Within ML-r²SCAN with HSE06 band edges, a bromine substitutional on sulfur in La₅O₂NS₄ (space group C2/m) (Δμ at the growth limit of lowest defect ΔHf) (remark: further charges may be stable) is found to have an E_form (EF at midgap) of -0.77 eV.

Within ML-r²SCAN+rVV10 with HSE06 band edges, a hafnium substitutional on yttrium in BaY₂S₄ (space group Cmcm) (Δμ at the growth limit of lowest defect ΔHf) (remark: further charges may be stable) is found to have an E_form (EF at midgap) of -0.75 eV.

An interstitial hydrogen atom in Zn₄Se₃S (space group R3m) was studied in an ML model of the study of a defect (r²SCAN, against HSE06's band edges) (remark: further charges may be stable), where its defect formation energy at mid-gap under the most favorable growth conditions equals 2.02 eV.

An oxygen substitutional on sulfur in AgInTeS (space group Cc) (Δμ at the growth limit of lowest defect ΔHf) was studied in ML-r²SCAN+rVV10 with HSE06 band edges (remark: further charges may be stable), where its E_form (EF at midgap) equals 1.02 eV.

An oxygen substitutional on selenium in IrSbSe (space group P2₁3) (Δμ at the growth limit of lowest defect ΔHf) was studied in ML-r²SCAN with HSE06 band edges (remark: further charges may be stable), where its E_form (EF at midgap) equals 1.55 eV.

Within ML-r²SCAN with HSE06 band edges, a gadolinium substitutional on sulfur in Sc₃GaS₆ (space group R3) (Δμ at the growth limit of lowest defect ΔHf) (remark: further charges may be stable) is found to have an E_form (EF at midgap) of 2.16 eV.

An interstitial copper atom in Y₂(CO₃)₃ (yttrium(III) carbonate) (space group I2₁3) (Δμ at the growth limit of lowest defect ΔHf) was studied in ML-r²SCAN with HSE06 band edges (remark: further charges may be stable), where its E_form (EF at midgap) equals 1.99 eV.

Within ML-r²SCAN with HSE06 band edges, a vanadium substitutional on ruthenium in SrCa₆Si₂Ru₂O₈ (space group R3) (Δμ at the growth limit of lowest defect ΔHf) (remark: further charges may be stable) is found to have an E_form (EF at midgap) of 1.82 eV.

Within ML-r²SCAN with HSE06 band edges, an interstitial hydrogen atom in MgZnO₂ (space group P3m1) (Δμ at the growth limit of lowest defect ΔHf) (remark: further charges may be stable) is found to have an E_form (EF at midgap) of 0.74 eV.

An interstitial hydrogen atom in Mg₂Sn₃O₈ (space group P6₃mc) was studied in an ML model of the study of a defect (r²SCAN, against HSE06's band edges) (remark: further charges may be stable), where its defect formation energy at mid-gap under the most favorable growth conditions equals -0.55 eV.

Within ML-r²SCAN with HSE06 band edges, Mg on La's site in La2O3 (space group Ia-3) (in the growth that favours it most) (remark: further charges may be stable) is found to have an E_form (EF at midgap) of 1.56 eV.

A cadmium-site vacancy in K₃CdBiSbTeS₁₈ (space group R3m) (Δμ at the growth limit of lowest defect ΔHf) was studied in ML-r²SCAN+rVV10 with HSE06 band edges (remark: further charges may be stable), where its E_form (EF at midgap) equals 0.55 eV.